Formula & Symmetry & System & Functional & Remark & Result \\
\hline
AgFeTh & P6̄2m, #189 & - & ML-r2SCAN meta-GGA & - & modulus of rigidity (G) 27.5 GPa \\
O₅Rb₂Ru & P1, #1 & - & ML-r2SCAN meta-GGA & - & electron effective mass 12.1 m_e \\
BiGeTaO6 & P-1 & - & ML-r2SCAN meta-GGA & - & electronic dielectric constant 4.91 \\
P6₃/mmc Hf (101̄0) on F4̄3m BeS (110) & - & - & ML-r²SCAN+rVV10 with HSE06 band edges & this method failed a lab check & n-type Schottky barrier height 1.17 eV \\
Be₂CuGaTe₄ & I4̄, #82 & H interstitial defect (Hᵢ) & an ML model of the study of a defect (r²SCAN, against HSE06's band edges) & further charges may be stable & defect formation energy E_f (EF at midgap, most favorable chemical potentials) 1.93 eV \\
CuFeMg₁₄O₁₆ & Pmmm, #47 & - & ML-r2SCAN meta-GGA & - & static k value 12.8 \\
amorphous Ge30As19S51 & - & - & ML-r²SCAN+rVV10 & a learned potential made the glass & ρ 3.38 g/cc \\
Cl in Al at 600 K & - & - & ML-r2SCAN meta-GGA & - & segregation free energy at grain boundaries (ΔF_seg) -1.41 eV \\
BaTiO₃/Ba₀.₅Ca₀.₅Zr₀.₂₅Hf₀.₇₅O₃, (001) orientation, at the in-plane lattice constant of GdScO₃ & - & - & an ML model of a dielectric-dependent hybrid + SOC & this method failed a lab check & conduction band offset of the second layer with respect to the first layer 1.88 eV \\
amorphous La55Ti33Al12 oxide & - & - & ML-r²SCAN+rVV10 & a learned potential made the glass & tensile modulus 92 GPa \\
CoO₃Y & Pnma, #62 & substitutional N on the O site (N_O) & ML-r²SCAN with HSE06 band edges & further charges may be stable & acceptor ionization energy (−/0) 2.47 eV \\
BeS₄Zn₃ & I4̄2m, #121 & antisite S on the Zn sublattice (S_Zn) & ML-HSE06 hybrid DFT & further charges may be stable & acceptor ionization energy (−/0) 2.06 eV \\
BeMoN₂ & P6₃mc, #186 & - & ML-r2SCAN meta-GGA & without LO-TO splitting & highest optical phonon frequency at Γ 910 cm^-1 \\
Bi₄La₂O₉ & C2, #5 & - & ML-r2SCAN meta-GGA & - & electron effective mass 0.85 m_e \\
Fr₂Te₂(110) surface & Pbam, #55 & - & ML-r2SCAN meta-GGA & - & ionization potential (IP) 2.71 eV \\
YPd4Ni6Au2 & Fmm2 & (011) surface & ML-r2SCAN meta-GGA & - & surface energy per unit area 1.59 J/m^2 \\